Estimates, from a fitted model

ML-estimated E_g^dir [electron volts]:
Ge₀.₇Sn₀.₃Sb₄Te₇, 0.29
Cu1 Se3 Sr1 Y1, 2.27
Cs2AgBiBr5.6I0.4, 2.49
Mo₀.₇Mg₀.₃N₀.₉₈, 1.32
ReBr3, 1.70
Cs₂AgBiBr₁.₆₃I₄.₃₇, 2.08
MnNi3Zr4O12 (Im-3), 3.13
Ge₀.₂Sn₀.₈S, 1.37
TlAg7S4, 1.19
NiGa2Se4, 1.17
BaTmRb0.03Cu0.97Se3, 2.20
La₁.₀₂In₁.₉₆Ga₁.₀₂P₄, 1.59
Si0.059Ge0.8797B0.0463Sn0.015, 0.75
Al8 C8 Ge3 Zr1, 1.87
Ge1 Ir4 O7, 1.18
CdZn2As2, 0.59
Eu1 Mo1 O4 (I4₁/amd), 1.95
H14 I4 N4 Pb1 Zr6, 1.97
La₀.₅Ce₀.₅N₀.₉₄, 0.92
Ca1 Cd1 O6 Se2, 5.59
I7 In2 Rb1, 2.84
Si₀.₉₇In₀.₀₃, 1.45
W₀.₉₉Ta₀.₀₁S₂, 1.92
Ca1 La2 O4, 5.22
SnS₀.₂Se₀.₈, 1.00
Dy1 K1 Te2, 2.75
Bi2 I7 Li1, 1.92
Ce1 In3 Mn1 O15 V3, 2.95
Zn₀.₃Cd₂.₇P₂, 0.84
Se3 Sr1, 1.65
LuAg2O4, 1.28
Ge0.47Sn0.53S, 1.44